Surrogate-model predictions

Q: What does ML-HSE06 give for C(i) with charge +2 in Cu2O [Pn-3m] (cuprite)?
A: The migration enthalpy is 1.29 eV.

Task: estimate the ML-HSE06 result for interstitial Be next to interstitial Be in β-Si3N4 [P63/m] (remark: shallow levels aren't counted).
Answer: +2/0 ionization level above the VBM 3.34 eV

Q: What does estimated HSE06 give for a complex of silicon substituting for nitrogen and zinc substituting for gallium in wurtzite GaN (remark: shallow levels aren't counted)?
A: The E(+4/+2) − E_VBM is 0.92 eV.

Q: What does ML-estimated HSE06 give for Be on Ti's site next to Li on Ti's site in anatase TiO2?
A: The neutral-state association energy is 1.09 eV.

Q: What does surrogate HSE06 give for interstitial Co next to interstitial Cr in silicon?
A: The charge-conserving binding energy for Co_i(+1) + Cr_i(+1) → Co_i–Cr_i(+2) is -0.09 eV.

Task: estimate the ML-estimated HSE06 result for a N_i interstitial beside a Cl interstitial in zinc-blende InP.
Answer: binding energy (positive if they attract) (Cl_i(+1) + N_i(+1) → Cl_i–N_i(+2)) 0.46 eV

Q: What does estimated r2SCAN give for the C interstitial [+4] in In2O3 (bixbyite)?
A: The migration energy is 1.64 eV.

Q: What does ML-estimated HSE06 give for Al on Zr's site next to interstitial Cr in Hf0.5Zr0.5O2 in hafnia's polar orthorhombic form, with Hf and Zr in alternate (001) planes (remark: shallow levels aren't counted)?
A: The location of ε(+5/+3) above the valence band edge is 0.77 eV.

Q: What does surrogate HSE06 give for interstitial W diffusion in ZnTe [F-43m] (zinc-blende, charge 0)?
A: The rate-limiting migration barrier is 1.15 eV.

Task: estimate the ML-predicted HSE06 result for the nearest-neighbour configuration of interstitial H and substitutional Ca on the In site in InGaZnO4 [P2/m] (an ordered alloy).
Answer: binding energy of the +1 complex 0.38 eV

Q: What does ML-predicted r2SCAN give for migration of interstitial chromium in ZnSe [F-43m] (zinc-blende, charge +2)?
A: The rate-limiting migration barrier is 0.78 eV.

Q: What does estimated HSE06 give for B at a site normally held by Si adjacent to a single Nb atom replacing Si in alpha-quartz SiO2 [P3221]?
A: The binding energy (positive if they attract) (B_Si(-1) + Nb_Si(-1) → B_Si–Nb_Si(-2)) is -0.49 eV.

Task: estimate the ML-HSE06 result for substitutional Li on the Al sublattice next to a Mn atom occupying an Al site in wurtzite AlN [P63mc].
Answer: binding energy for Li_Al(-2) + Mn_Al(0) → Li_Al–Mn_Al(-2) 0.35 eV

Task: estimate the ML-HSE06 result for the Li_Zn substitutional defect directly beside substitutional O on the Zn site in wurtzite ZnO (remark: shallow levels aren't counted).
Answer: ε(0/-1) − E_V 1.75 eV

Task: estimate the surrogate r2SCAN result for P(O) diffusing via V(O), q = +3 in polar orthorhombic HfO2.
Answer: kinetic barrier to long-range diffusion 1.55 eV

Task: estimate the surrogate r2SCAN result for Sn_Ge + V_Ge complex in the +2 charge state in Ge (diamond-cubic).
Answer: migration barrier 1.36 eV